monoclinic Ti3Al12In3N19 (P21, #4) / ML-r2SCAN and HSE06 / total (electronic + ionic) dielectric constant 10.0
amorphous Si0.119C0.75N0.131:H (16 at.% H, density 2.224 g/cm³) / ML-r2SCAN+rVV10 (remark: a learned potential made the glass) / elastic modulus 184 GPa
HfZr6C2O20 (P-3) / ML-r2SCAN+rVV10 / CBM effective mass 2.52 mₑ
cubic SrAl5As5 (F-43m, #216) / ML-HSEsol (remark: without LO-TO splitting) / highest optical phonon frequency at Γ 396 1/cm
Co5C3B2 (P4/mbm), (110) surface / ML-r2SCAN / adsorption energy of CO calculated with the r²SCAN functional -1.61 eV
amorphous aluminum lanthanum magnesium silicon oxide (Al0.43La0.29Mg0.19Si0.09O1.45) / ML-r2SCAN (remark: a learned potential made the glass) / predicted band gap E_g including band-tail states 4.10 eV
(1 1 0)-oriented tetragonal Na2BAlS4 surface (I-42m, #121) / ML-r2SCAN / IP 4.18 eV
(10-10)-oriented hexagonal Nd2CTe surface (P63/mmc, #194) / ML-r2SCAN+rVV10 / workfunction 3.89 eV
orthorhombic Mg3Sb2Li4 (Fmmm, #69) / ML-r2SCAN+rVV10 / predicted bandgap 0.00 eV
CsHfON (C2/m) / ML-r2SCAN / total (electronic + ionic) dielectric constant 13.0
Ir2P on Ge(001) / ML-r2SCAN / interfacial energy per unit area (γ_int) 0.69 J/m²
CaSnO3/SrSnO3 heterojunction grown on BiSc0.25In0.75O3(001) / an ML model of a dielectric-dependent hybrid+SOC (remark: this method failed a lab check) / valence-band edge of CaSnO3 above that of SrSnO3 -0.03 eV